Machine-learning estimates, not calculations

rutile GeO2 (space group P4_2/mnm), defect pair of substitutional Be on the Ge site and a N interstitial
functional: ML-DFT-HSE06
binding energy E_b ((Be_Ge–N_i)^•• from Be_Ge^× + N_i^••, energy cost of separating the pair): 2.88 eV